# Learned estimates of DFT results for real and hypothetical materials (not calculations)

Task: estimate the ML-r2SCAN+rVV10 result for BaSrMgCdSe4 (R-3m).
Answer: m<sub>h</sub> 1.02 m0

Q: What does ML-r2SCAN+rVV10 give for amorphous IGTO (In:Ga:Sn = 40:30:30) (remark: a learned potential made the glass)?
A: The formation energy relative to the pure elements is -1.83 eV per atom.

Q: What does ML-r²SCAN give for WAs<sub>2</sub>Te<sub>2</sub>O<sub>10</sub> (#15)?
A: The high-frequency dielectric constant is 4.31.

Task: estimate the ML-r²SCAN result for Y4Ir2Au (R-3m).
Answer: heat of formation -0.86 eV per atom

Task: estimate the ML-LDA result for Na<sub>2</sub>PdH<sub>2</sub>(001) (#139).
Answer: vacuum work function 2.66 eV

Task: estimate the ML-r2SCAN+rVV10 result for amorphous zirconium tantalum titanium oxide (Ta/(Zr+Ta+Ti) = 0.38, Ti/(Zr+Ta+Ti) = 0.24) (remark: a learned potential made the glass).
Answer: Young's modulus 113 GPa

Task: estimate the ML-r²SCAN result for ZrVGe<sub>2</sub> (#58).
Answer: heat of formation -0.59 eV per atom

Q: What does ML-r²SCAN give for Mn<sub>2</sub>UO<sub>2</sub>(PO<sub>4</sub>)<sub>2</sub>(011) (#2)?
A: The surface energy σ is 0.56 J m-2.

Task: estimate the ML-r²SCAN result for amorphous tantalum titanium oxide (Ta<sub>0.77</sub>Ti<sub>0.23</sub>O<sub>2.385</sub>) (remark: a learned potential made the glass).
Answer: energy of formation (E<sub>form</sub>) -2.76 eV per atom

Q: What does ML-HSE06 + SOC give for the gallium arsenide/In<sub>0.0625</sub>Al<sub>0.75</sub>Ga<sub>0.1875</sub>As<sub>0.5</sub>P<sub>0.5</sub> heterojunction, (110) orientation, at the in-plane lattice constant of Al<sub>0.625</sub>Ga<sub>0.375</sub>P (remark: this method failed a lab check)?
A: The ΔE<sub>v</sub> (GaAs relative to In<sub>0.0625</sub>Al<sub>0.75</sub>Ga<sub>0.1875</sub>As<sub>0.5</sub>P<sub>0.5</sub>) is 0.76 eV.

Q: What does ML-r2SCAN+rVV10 give for Bi4Te3Se3 (Cm) (at 300 K)?
A: The lattice thermal conductivity κ<sub>pure</sub> of isotopically pure material is 1.45 W/m·K.

Q: What does ML-r²SCAN give for a-HfSiO<sub>4</sub> with a BiGa metal gate, with 7 O/nm² at the interface (remark: a learned potential made the glass; this method failed a lab check)?
A: The metal gate effective work function is 4.86 eV.

Task: estimate the ML-vdW-DF-cx result for Ba2CuSb2 (I4/mmm).
Answer: predicted electronic band gap 0.00 eV

Q: What does ML-r2SCAN+rVV10 give for Rb6CaCl8 (R-3)?
A: The m<sub>h</sub> is 15.2 m0.

Task: estimate the ML-HSE06 result for a Sb-for-Sn substitution in Hg<sub>2</sub>SnS<sub>4</sub> (#121) (remark: further charges may be stable).
Answer: ε(-/0) − E<sub>v</sub> 1.58 eV

Q: What does ML-r2SCAN+rVV10 give for potassium lutetium sulfide (10-11) with a Pt<sub>2</sub>Ge(10-10) overlayer (remark: this method failed a lab check)?
A: The work per unit area to separate the interface into two free surfaces is 1.03 J m-2.